# Approximate values from a learned model

KHfO(AsO4) (No. 14) (at 300 K) was studied in ML-r²SCAN, where its percentage contribution of tunneling to thermal conductivity equals 23.8.